The numbers that follow are not calculations or measurements: all are machine-learned estimates of what the specified method would give. Some random noise has been added.

System: an interstitial cobalt atom where amorphous Al2Ti2O7 meets Si(001) (remark: an idealized interface; a learned potential made the glass); functional: estimated r²SCAN; segregation energy: -0.17 eV.
Result for an Ag–P defect pair (AgSi–PGe) in zinc-blende SiGe (modeled as an ordered alloy), estimated HSE06 level, pairing energy (isolated defects minus complex) for neutral pair from neutral constituents: 1.6 eV.
Estimated segregation energy (final minus initial energy as the dopant leaves the semiconductor interior for the best interface site) for substitutional bismuth on the Si site located at the Si(111)/Ta2Co boundary (remark: an idealized interface) (estimated r²SCAN): -1.2 eV.
The binding energy of the complex for neutral pair from neutral constituents (energy released on pairing) for Au on W's site next to Ca on W's site in 2H-WS2 (P63/mmc), according to estimated HSE06, is 1.1 eV.
Turning to one scandium atom in place of a host Te atom and a single tungsten adatom in adjacent positions in the 1L MoTe2 lattice, the estimated HSE06 binding energy (neutral pair relative to its separate neutral parts, positive if bound) amounts to 1.2 eV.
Applied to a substitutional Fe atom paired with a Fe interstitial defect (Fe(Ge)–Feᵢ) in diamond-cubic germanium (Fd3̄m, No. 227), estimated HSE06 gives the binding energy E_b (neutral pair from neutral constituents, positive if bound) as 1.73 eV.
Based on estimated HSE06, the Eb (neutral pair from neutral constituents, energy cost of separating the pair) for the Y–Co complex (Y(Si)–Co(Si)) in diamond cubic silicon (Fd-3m, No. 227) is estimated at 2.0 eV.
Turning to a complex of one vacancy and four S on adjoining lattice sites in Si, the estimated HSE06 total association energy (energy released when the vacancy and all dopants come together, all species neutral) amounts to 11.09 eV.
The estimated r²SCAN number for the interfacial work of separation (both surfaces relaxed, impurity retained by the one that binds it more strongly) of the W(110)/Ni2Si(210) stack with boron at 2.4 atoms per nm² between the layers (remark: not checked against measurements) is 3.87 J/m^2.
The table lists the estimated HSE06 association energy (> 0 is attractive) for neutral pair from neutral constituents for C on Si's site next to Pd on Si's site in zinc-blende SiGe (F-43m, an ordered alloy) as about -0.12 eV.
